Estimates for ideal, clean interfaces

surrogate r²SCAN+rVV10 gives Al(001) deposited on tetragonal zirconia-type HfO2(101) (remark: this method failed a lab check: a work of adhesion's change between two substrates) an interfacial cleavage energy of 0.8 J m⁻².